Machine-learning estimates, not calculations

Q: What does estimated r2SCAN+rVV10 give for the TaB(010)/NaI(100) interface (remark: this method failed a lab check: work of separation)?
A: The work of separation is 0.8 J/m².

Task: estimate the estimated r2SCAN+rVV10 result for the HfC(100)/Pr(0001) interface.
Answer: work of separation 2.18 J/m²